According to ML-HSE06 with spin–orbit coupling, the junction between Ge and Si$_{1-x}$Ge$_x$ (x = 0.5), (001) orientation, at the in-plane lattice constant of Si$_{0.78125}$Ge$_{0.21875}$ (remark: this method failed a lab check) has a hole barrier from the first layer into the second of 0.54 eV.
According to ML-HSE06 with spin–orbit coupling, the junction between In$_x$Ga$_{1-x}$N (x = 0.1875) and GaN, (10$\bar{1}$0) orientation, at the in-plane lattice constant of In$_{0.3125}$Al$_{0.25}$Ga$_{0.4375}$N (remark: this method failed a lab check) has a hole barrier from the first layer into the second of 0.06 eV.
According to ML-HSE06 with spin–orbit coupling, the junction between Cd$_x$Mg$_{1-x}$S (x = 0.3125) and In$_{0.0625}$Al$_{0.125}$Ga$_{0.8125}$As, (001) orientation, at the in-plane lattice constant of GaAs (remark: this method failed a lab check) has a hole barrier from the first layer into the second of -2.07 eV.
At the ML-HSE06 with spin–orbit coupling level, the junction between GaAs$_{1-x}$P$_x$ (x = 0.125) and GaAs$_{1-x}$P$_x$ (x = 0.375), (001) orientation, at the in-plane lattice constant of GaAs$_{0.5625}$P$_{0.4375}$ (remark: this method failed a lab check) shows a hole barrier from the first layer into the second of 0.16 eV.